These calculated values have been blurred a little, so none is exact.

Modelling substitutional Bi on Ge or Si sites at the Si0.5Ge0.5/Si(001) interface (1.69×10¹⁴ per cm²) (remark: the alloy is an ordered stand-in) with approximate HSE, one finds that the interfacial segregation energy relative to bulk Si0.5Ge0.5 is about 0.0 eV.
Estimated segregation energy per point defect for the Co Σ19(331) GB with C substituting for Co at the open site (approximate LDA (VASP)): about -0.20 eV.
Note that the approximate r²SCAN ΔE_seg (bulk Si → interface) for interfacial Li_i in Si0.75Ge0.25/Si(001) (1.69×10¹⁴ per cm²) (remark: the alloy is an ordered stand-in) is about 0.0 eV.
In the approximate r²SCAN description of the Cr3Re/a-SiO2 interface (remark: a learned potential made the glass), the ideal work of separation with unrelaxed surfaces is 1.69 J/m2.
The approximate r²SCAN 3D migration energy E_m (upper bound) for interstitial Fe (Fe_i) diffusion in polar orthorhombic HfO2 (Pca21, no. 29, q=0, unpaired electrons: 2) is 2.99 eV.
If approximate r²SCAN+rVV10 with HSE06 band edges is used for a bilayer with In2Se3-tet on top of SnSe (remark: this method failed a lab check: barrier for holes), the resulting valence-band offset (SnSe minus In2Se3-tet) is about 0.9 eV.
The predicted migration energy barrier along the [0 1 0] direction for interstitial N (N_i) diffusion in zircon-type HfSiO4 (I41/amd, no. 141, q=-3), using approximate HSE, is about 1.66 eV.
Approximate HSE | Ca on La's site next to Sr on La's site in rhombohedral LaAlO3 (R-3c) | binding energy (p-type limit, E_F = E_v, positive if bound) | -0.13 eV
At the approximate HSE level, the binding energy (P_In^{0} + Si_In^{+} ⇌ (P_In–Si_In)^{+}, positive if bound) for a nearest-neighbor Si_In–P_In pair in zinc blende InP is 0.41 eV.
With the approximate r²SCAN+rVV10 functional, the work of separation W_sep for Ti3B4 (001)/Mo3Ga (100) works out to 4.24 J/m2.
